Estimated by a model fitted to DFT

Compound & Space group & System & Theory & Remark & Result \\
\hline
HfZrO4 & Pc & Al_Zr-Cu_Zr pair, an ordered alloy & ML-estimated HSE06 & - & pair binding energy (Al_Zr(-1) + Cu_Zr(-1) → Al_Zr–Cu_Zr(-2)) 0.62 eV \\
diamond cubic Si & - & Li interstitial in the first coordination shell of the Cr_i defect & ML-estimated HSE06 & - & binding energy of the complex formed via Cr_i(0) + Li_i(+1) → Cr_i–Li_i(+1) 0.34 eV \\
wurtzite GaN & - & one Cl atom in an interstitial position directly beside Se at a site normally held by N & ML-predicted HSE06 & shallow levels aren't counted & ε(+2/+1) − E_V 1.85 eV \\
baddeleyite-type HfO2 & - & one Na atom in place of a host Hf atom directly beside In at a site normally held by Hf & surrogate HSE06 & shallow levels aren't counted & transition level above valence band (0/-1) 0.8 eV \\
CuAu-I ordered InGaAs2 & P-4m2 & B on In's site next to Fe on In's site, an ordered alloy & ML-estimated HSE06 & - & binding energy (positive if they attract) (B_In(0) + Fe_In(0) → B_In–Fe_In(0)) -0.03 eV \\
zinc-blende GaAs & - & chlorine atom occupying an arsenic site paired with manganese at a gallium site & ML-predicted HSE06 & - & binding energy for Cl_As(+2) + Mn_Ga(-1) → Cl_As–Mn_Ga(+1) 1.16 eV \\
wurtzite ZnO & P63mc & 1NN complex of the Cr interstitial with a single Si atom replacing Zn & ML-estimated HSE06 & - & binding energy (positive if they attract) (between neutral defects) 0.19 eV \\
beta-Si3N4 & P63/m & Ag substituting for Si next to Sc in place of one Si atom & surrogate HSE06 & shallow levels aren't counted & -2/-3 charge-state transition energy above the VBM 2.7 eV \\
rutile SnO2 & P42/mnm & Ga substituting for Sn next to a Na_i interstitial & ML-estimated HSE06 & shallow levels aren't counted & transition level above valence band (+1/0) 0.32 eV \\
3C-SiC & F-43m & nearest-neighbour configuration of one N atom in place of a host C atom and a single Cr atom replacing C & ML-estimated HSE06 & - & pair binding energy (Cr_C(+2) + N_C(+1) → Cr_C–N_C(+3)) -0.67 eV \\
α-quartz SiO2 & - & Ca_Si-Lu_Si pair & surrogate HSE06 & shallow levels aren't counted & location of ε(-2/-3) above the valence band edge 4.66 eV \\
HfSiO4 & I41/amd & Te migration by the interstitial mechanism, zircon-type, charge 0 & ML-estimated r2SCAN & - & migration barrier 0.36 eV \\